* LaNiAl4 [P4_3]: ML-r2SCAN+rVV10, from the Fermi surface direction-averaged plasma frequency 3.39 eV
* Hf2S (0001)/LaSF (001): ML-r2SCAN+rVV10 with HSE06 band edges (remark: this method failed a lab check) electron barrier height -0.32 eV
* Sr2YMnO5 [P4/nmm]: ML-r2SCAN+U effective mass of electrons 1.03 m_0
* (0001)-oriented TlLuF6 surface [R-3], from the bulk band edges: ML-r²SCAN IP 10.52 eV
* AsNaSn2Se4 [P-1]: ML-r2SCAN+rVV10 shear modulus 12.6 GPa
* C16H12O3 [P2_1]: ML-r2SCAN+rVV10 mh* 8.7 m_0
* Dion–Jacobson CsBa2Ta3O10: ML-r²SCAN mh* 2.81 m_0
* Fd-3m ZnGa2O4(111) on P-3m1 La2O2S(0001), fit 2: ML-r2SCAN+rVV10 with HSE06 band edges valence band lineup (ZnGa2O4 measured from La2O2S) -1.22 eV